Estimates from a network trained on simulations for real and hypothetical materials (not simulated directly)

With ML-r2SCAN+U+rVV10, we obtain for RbPuVCl6 (P312) an effective hole mass of 31 m_e. With ML-r2SCAN+U, we obtain for the manganese tin uranium oxide MnSn₂UO₈ (#65) an effective hole mass of 4 m_e. With ML-r2SCAN+rVV10, we obtain for C₁₄H₁₉NO (#7) an effective hole mass of 10 m_e. With ML-DFT-r2SCAN, we obtain for MgInAlO4 (P4122) an effective hole mass of 2.8 m_e. Calculations on AgNiFeHfO5 (Pmn21) with ML-DFT-r2SCAN yield an effective hole mass of 3 m_e. Calculations on Y3HfIn3Sn2S10 (R-3m) with ML-r2SCAN+rVV10 yield an effective hole mass of 0.5 m_e. Calculations on CH₅O₃P (#14) with ML-r2SCAN+rVV10 yield an effective hole mass of 10 m_e. Calculations on F₃I₃K₈O (#81) with ML-r2SCAN+rVV10 yield an effective hole mass of 13 m_e. With ML-DFT-r2SCAN, we obtain for K4Sn9 (P21/m) an effective hole mass of 0.6 m_e. Calculations on Rb2ThSnTe4 (P2/m) with ML-r2SCAN+rVV10 yield an effective hole mass of 0.7 m_e. Calculations on the barium magnesium lead sulfide Ba₂MgPbS₅ (#36) with ML-r2SCAN+rVV10 yield an effective hole mass of 1.7 m_e. Calculations on the zinc chromium rhodium sulfide Zn₅Cr₆Rh₄S₂₀ (#71) with ML-DFT-r2SCAN yield an effective hole mass of 2.6 m_e. With ML-r2SCAN+U, we obtain for CoSb2O4 (Fd-3m) an effective hole mass of 4 m_e. With ML-r2SCAN+rVV10, we obtain for Rb3LuN2 (Ibam) an effective hole mass of 1.5 m_e. Calculations on B₂F₆Te (#4) with ML-r2SCAN+rVV10 yield an effective hole mass of 2.4 m_e. With ML-HSE06 with spin-orbit coupling where it matters, averaged at 300 K, over all directions, we obtain for SSeSn (#14) an average hole effective mass (HSE06) of 1.3 m_e. With ML-r2SCAN+U, we obtain for Fe₃Ga₆In₃Mo₃O₂₂ (#1) an effective hole mass of 13 m_e. Calculations on GaNaO₇P₂ (#14) with ML-DFT-r2SCAN yield an effective hole mass of 5 m_e. With ML-r2SCAN+rVV10, we obtain for C7K6LiF3N4O3S (P21) an effective hole mass of 14 m_e. With ML-r2SCAN+rVV10, we obtain for C12H10Cl3NO3Te (P21/m) an effective hole mass of 5 m_e. Calculations on the lithium bismuth mercury fluoride LiBiHgF₆ (#163) with ML-DFT-r2SCAN yield an effective hole mass of 1.4 m_e. With ML-r2SCAN+rVV10, averaged at 300 K, we obtain for the cesium sodium cadmium chloride Cs₃Na₂CdCl₇ (#227) an average hole effective mass of 4 m_e. With ML-r2SCAN+rVV10, we obtain for LiNaO₂₁Si₁₀ (#2) an effective hole mass of 11 m_e. With ML-r2SCAN+rVV10, we obtain for the aluminum gallium tin oxide Al₆Ga₄Sn₅O₂₅ (#15) an effective hole mass of 5 m_e.